Estimated by a model fitted to DFT

surrogate HSE06 predicts that the S_Si-Be_i pair in silicon has a binding energy at E_F = mid-gap of 1.04 eV.

ML-estimated r2SCAN predicts that migration of interstitial Hf in C in Fd-3m (diamond-cubic, charge +4) has an activation energy for migration of 2.61 eV.

ML-predicted HSE06 predicts that the V_Ga-Ni_i pair in hexagonal GaN has a binding energy of the neutral pair of 3.96 eV.

surrogate HSE06 gives the Mo_La-Si_La complex in hexagonal La2O3 (remark: shallow levels aren't counted) a thermodynamic -1/-2 level above the valence band of 4.59 eV.

ML-predicted HSE06 predicts that a Co_i interstitial beside a F_C substitution in 4H-SiC (remark: shallow levels aren't counted) has a 0/-1 level, VBM-referenced of 3.02 eV.

estimated HSE06 gives In on Hf's site next to Te on O's site in monoclinic HfO2 (remark: shallow levels aren't counted) a +1/-1 thermodynamic level (from VBM) of 2.25 eV.

estimated HSE06 predicts that a complex of C on the Cu sublattice and an extra Be atom between lattice sites at nearest-neighbour separation in cuprite Cu2O (remark: shallow levels aren't counted) has a +1/0 level relative to the VBM of 1.75 eV.

surrogate HSE06 gives a nearest-neighbor pair of substitutional Se on the O sublattice and a Re_Al substitution in θ-Al2O3 a binding energy (positive if they attract) (Re_Al(-1) + Se_O(0) → Re_Al–Se_O(-1)) of 0.62 eV.

surrogate r2SCAN gives interstitially diffusing Sn with charge +1 in CdTe (zinc-blende) a migration barrier of 0.71 eV.

ML-estimated HSE06 predicts that vacancy-mediated Fe diffusion in ZrO2 in P42/nmc (tetragonal, on Zr's site, paired with a vacancy of Zr, charge -4) has a kinetic barrier to long-range diffusion of 2.76 eV.

ML-estimated HSE06 gives Cl on the O sublattice and one Fe atom in place of a host Ti atom side by side in tetragonal SrTiO3 in I4/mcm a complex binding energy with E_F at mid-gap of 0.16 eV.

ML-predicted HSE06 predicts that a manganese atom occupying a boron site paired with a Cr_i interstitial in h-BN in P63/mmc has a binding energy (positive if they attract) (Mn_B(-1) + Cr_i(+1) → Mn_B–Cr_i(0)) of 2.8 eV.

ML-predicted HSE06 gives Hf at a site normally held by In next to W at a site normally held by Ga in InGaZnO4 in P2/m (an ordered alloy) a Fermi-level-dependent binding energy at mid-gap of -0.59 eV.

surrogate HSE06 predicts that a complex of C substituting for O and In replacing a Mg atom in rock-salt MgO (remark: shallow levels aren't counted) has a depth of the +5/+3 level below the CBM of 5.37 eV.

ML-HSE06 predicts that the F_Ge-Ga_Ge pair in diamond-cubic Ge in Fd-3m (remark: shallow levels aren't counted) has a transition level above valence band (+1/0) of 0.39 eV.

ML-estimated HSE06 predicts that an interstitial Cr atom as a nearest neighbour of Be on the Sn sublattice in tetragonal SnO (remark: shallow levels aren't counted) has a transition level above valence band (+1/0) of 0.5 eV.

surrogate HSE06 gives a nearest-neighbor pair of a molybdenum atom occupying a hafnium site and substitutional barium on the hafnium sublattice in HfSiO4 in I41/amd a stabilization energy of the pair in Ba_Hf(-1) + Mo_Hf(+2) → Ba_Hf–Mo_Hf(+1) of 0.94 eV.

estimated HSE06 gives a single Mg atom replacing In in the first coordination shell of C at a site normally held by Ga in CuAu-I ordered InGaAs2 (an ordered alloy) a binding energy at E_F = the conduction band's bottom of 0.39 eV.

ML-predicted HSE06 predicts that a Zn atom occupying a Hf site beside a Cu atom occupying a Hf site in Hf0.5Zr0.5O2 in hafnia's polar orthorhombic form, with Hf and Zr in alternate (001) planes (remark: shallow levels aren't counted) has a -4/-5 charge-state transition energy above the VBM of 3.28 eV.

surrogate HSE06 gives a complex of Si in place of one O atom and substitutional Te on the O sublattice in bixbyite In2O3 in Ia-3 an energy lowering upon pairing, Si_O(0) + Te_O(0) → Si_O–Te_O(0) of 1.12 eV.

ML-estimated HSE06 gives a complex of scandium at a tungsten site and interstitial beryllium in 2H-WSe2 a binding energy (positive if they attract) (Sc_W(-2) + Be_i(+2) → Sc_W–Be_i(0)) of 2.05 eV.

estimated HSE06 gives a complex of an interstitial O atom and one Zr atom in place of a host Si atom at nearest-neighbour separation in β-Si3N4 (remark: shallow levels aren't counted) a transition level below conduction band (0/-2) of 3.45 eV.

ML-predicted HSE06 gives the 1NN complex of O substituting for P with Zr occupying one In site in zinc-blende InP (remark: shallow levels aren't counted) a +2/+1 level relative to the VBM of 0.78 eV.

surrogate HSE06 gives the 1NN complex of a vacancy on the B sublattice with substitutional Li on the B site in cubic BAs in F-43m (remark: shallow levels aren't counted) a transition level above valence band (0/-1) of 0.69 eV.